Estimated by a model fitted to DFT

α-quartz SiO2 (space group P3221), substitutional P on the Si site and Te on the O sublattice on neighbouring sites by surrogate HSE06 (remark: shallow levels aren't counted) → transition level below conduction band (+2/+1) 7.32 eV
corundum (Al2O3), Li at a site normally held by Al directly beside a single Cd atom replacing Al by ML-estimated HSE06 → binding energy (attraction positive) for Cd_Al(-1) + Li_Al(-1) → Cd_Al–Li_Al(-2) 0.01 eV
hexagonal La2O3, Ge_La-Ta_La pair by ML-predicted HSE06 → energy gain upon Ge_La(+1) + Ta_La(+2) → Ge_La–Ta_La(+3) 0.42 eV
diamond (C), nearest-neighbor pair of a K interstitial and Ni on the C site by ML-predicted HSE06 → binding energy (positive if they attract) (between neutral defects) 4.64 eV
silicon, nearest-neighbor pair of a N interstitial and an extra, interstitial Fe atom by ML-estimated HSE06 → complex binding energy with E_F at mid-gap 1.29 eV
Hf0.5Zr0.5O2 in hafnia's polar orthorhombic form, with Hf and Zr in alternate (001) planes, Fe on Zr's site next to interstitial O by ML-estimated HSE06 (remark: shallow levels aren't counted) → energy of the 0/-1 transition above the valence band top 1.33 eV
monoclinic HfO2 (space group P21/c), one Y atom in place of a host Hf atom in the first coordination shell of P substituting for O by ML-HSE06 → pair binding energy for a Fermi level at mid-gap -0.25 eV
wurtzite GaN, C-on-Ga substitution and substitutional Hf on the Ga site side by side by ML-predicted HSE06 → binding energy (positive if they attract) (Fermi level at mid-gap) 0.04 eV
rhombohedral LaAlO3, interstitially diffusing Co in charge state +3 by ML-predicted r2SCAN → migration barrier 2.6 eV
4H-SiC, substitutional Se on the Si site in the first coordination shell of substitutional B on the Si site by estimated HSE06 → defect-pair binding energy for B_Si(-1) + Se_Si(0) → B_Si–Se_Si(-1) 0.26 eV
bixbyite In2O3, N at a site normally held by O directly beside a single Ga atom replacing O by surrogate HSE06 → complex binding energy, Ga_O(+1) + N_O(-1) → Ga_O–N_O(0) 1.76 eV
zinc-blende BN, carbon at a nitrogen site paired with rhenium at a boron site by ML-estimated HSE06 → charge-neutral pair binding energy 4.3 eV
wurtzite AlN, Ba substituting for Al paired with a S atom occupying a N site by surrogate HSE06 → energy released by the reaction Ba_Al(-1) + S_N(+1) → Ba_Al–S_N(0) 0.72 eV
β-Si3N4, substitutional Nb on the Si site in the first coordination shell of Cd substituting for Si by ML-HSE06 (remark: shallow levels aren't counted) → transition level above valence band (-1/-2) 4.37 eV
TiSi2, O in interstitial configuration, C54 by ML-estimated r2SCAN → migration enthalpy 1.02 eV
wurtzite ZnO, Li replacing a Zn atom next to Y in place of one Zn atom by ML-predicted HSE06 → binding energy when E_F lies at the valence band's top 0.48 eV
germanium, mobile interstitial Au in charge state +1 by ML-estimated HSE06 → migration barrier 0.16 eV
orthorhombic YF3, -2 state of S substituting F and migrating via a F vacancy by estimated HSE06 → activation energy for migration 2.29 eV
ZnTe, W on the Zn site paired with a Zn vacancy, q = -2, zinc-blende by ML-predicted r2SCAN → migration barrier 1.53 eV
zinc-blende ZnS (space group F-43m), nearest-neighbour configuration of one Fe atom in an interstitial position and substitutional Ti on the Zn site by ML-HSE06 (remark: shallow levels aren't counted) → +2/+1 level relative to the VBM 1.53 eV
cuprite Cu2O, N substituting for O paired with the In-on-Cu substitution at nearest-neighbour distance by ML-predicted HSE06 (remark: shallow levels aren't counted) → +1/0 charge-state transition energy above the VBM 0.15 eV
rutile GeO2, complex of one Ni atom in place of a host Ge atom and a single W atom replacing Ge at nearest-neighbour separation by surrogate HSE06 → stabilization energy of the pair in Ni_Ge(0) + W_Ge(+2) → Ni_Ge–W_Ge(+2) 0.28 eV
zinc-blende CdTe, extra Cl atom between lattice sites as a nearest neighbour of the Sc_Cd substitutional defect by ML-HSE06 → binding energy (positive if they attract) (Sc_Cd(+1) + Cl_i(+1) → Sc_Cd–Cl_i(+2)) -0.03 eV
monoclinic ZrO2, Fe at a site normally held by Zr with a single F atom replacing O as its nearest neighbour by ML-estimated HSE06 → binding energy of the pair in charge state 0 0.39 eV
zinc-blende InP, Ge_int in charge state +4 by ML-predicted HSE06 → long-range migration barrier 2.04 eV
bromellite (BeO), complex of substitutional Sr on the Be sublattice and an extra, interstitial N atom by surrogate HSE06 (remark: shallow levels aren't counted) → (0/-1) level measured from the valence band maximum 4.03 eV
HfSiO4 (space group I41/amd), vacancy-mediated arsenic diffusion, zircon-type, on O's site, paired with a vacancy of O, charge -1 by estimated r2SCAN → migration barrier 3.93 eV
zinc-blende GaAs (space group F-43m), complex of lithium in place of one gallium atom and tantalum at a gallium site by estimated HSE06 → binding energy of the pair in charge state 0 1.19 eV
2H-WSe2, Si on the Se sublattice as a nearest neighbour of one Al atom in place of a host W atom by ML-HSE06 (remark: shallow levels aren't counted) → location of ε(0/-1) above the valence band edge 0.54 eV
MgO, vacancy-mediated Re_Mg (V_Mg partner) carrying total charge -1, rock-salt by ML-estimated r2SCAN → migration barrier 3.01 eV